Estimated by a model fitted to DFT

When Al on In's site next to La on In's site in bixbyite In2O3 (Ia-3) is calculated with surrogate hybrid DFT (HSE06), the binding energy E_b for Fermi level at the host's own trapped hole's level (positive if bound) is 0.13 eV. When the complex formed by a P-for-Zr substitution and a Sr-for-Zr substitution in monoclinic zirconium dioxide is calculated with surrogate hybrid DFT (HSE06), the binding energy E_b for P_Zr⁻ + Sr_Zr²⁻ ⇌ (P_Zr-Sr_Zr)³⁻ (positive if bound) is 0.24 eV. When the complex formed by a Ba-for-Ga substitution and interstitial vanadium in zinc-blende gallium(III) arsenide (F4̄3m, No. 216) is calculated with surrogate hybrid DFT (HSE06), the binding energy E_b for Ba_Ga⁻ + vanadiumᵢ²⁺ ⇌ (Ba_Ga-vanadiumᵢ)⁺ (positive if bound) is 0.92 eV. When interstitial H next to interstitial Li in θ-Al2O3 (C2/m) is calculated with surrogate hybrid DFT (HSE06) (remark: shallow levels aren't counted), the trap level E_t − E_v (0/2+) is 3.65 eV. When Ti on Hf's site next to interstitial Cu in monoclinic HfO2 (P21/c) is calculated with estimated hybrid DFT (HSE06) (remark: shallow levels aren't counted), the trap level E_t − E_v (3-/2-) is 5.66 eV. We ran ML-DFT (r2SCAN) on Va_Ti-mediated Cu_Ti diffusion in tetragonal TiO₂ (titania) (P4₂/mnm, No. 136) (rutile, charge state -6) and found that its migration barrier is 1.58 eV. We ran ML-estimated hybrid DFT (HSE06) on Va_Si-mediated Cd_Si diffusion in cubic Si (silicon) (Fd3̄m, No. 227) (diamond-cubic, charge state 0) and found that its migration barrier is 1.97 eV. When Cl on S's site next to Y on Mo's site in 2H-MoS2 (P63/mmc) is calculated with surrogate hybrid DFT (HSE06), the binding energy E_b for Cl_S⁺ + Y_Mo⁻ ⇌ (Cl_S-Y_Mo)⁰ (positive if bound) is 1.01 eV. When the complex formed by a Ti-for-Hf substitution and interstitial N in monoclinic HfZrO₄ (HZO) (Pc, No. 7) (an ordered alloy) is calculated with surrogate hybrid DFT (HSE06) (remark: shallow levels aren't counted), the trap level E_t − E_v (-/+) is 2.65 eV. We ran ML-predicted hybrid DFT (HSE06) on In migration by the vacancy mechanism in SiC (P63mc) (4H, on Si's site, paired with a vacancy of Si, charge -2) and found that its migration barrier is 3.73 eV. We ran surrogate hybrid DFT (HSE06) on the complex formed by a F-for-Te substitution and a P-for-Te substitution in zinc-blende cadmium telluride (remark: shallow levels aren't counted) and found that its trap level E_t − E_v (0/2+) is 0.01 eV. When diffusion of interstitial C in cubic ZnTe (zinc telluride) (F4̄3m, No. 216) (zinc-blende, charge state 0) is calculated with ML-estimated DFT (r2SCAN), the migration barrier is 0.61 eV. We ran ML-estimated DFT (r2SCAN) on Pt migration by the interstitial mechanism in LiTaO3 (R3c) (rhombohedral, charge +2) and found that its migration barrier is 1.94 eV. We ran ML-DFT (r2SCAN) on Mn migration by the vacancy mechanism in AlN (P63mc) (wurtzite, on Al's site, paired with a vacancy of Al, charge -4) and found that its migration barrier is 2.35 eV. When the complex formed by interstitial Co and interstitial Fe in monoclinic gallium(III) oxide is calculated with ML-hybrid DFT (HSE06), the binding energy E_b for Coᵢ²⁺ + Feᵢ⁺ ⇌ (Coᵢ-Feᵢ)³⁺ (positive if bound) is -0.64 eV. We ran ML-predicted hybrid DFT (HSE06) on the complex formed by a Na-for-In substitution and a Ti-for-In substitution in zinc-blende indium(III) phosphide (F4̄3m, No. 216) (remark: shallow levels aren't counted) and found that its acceptor ionization energy (-/0) is 0.12 eV.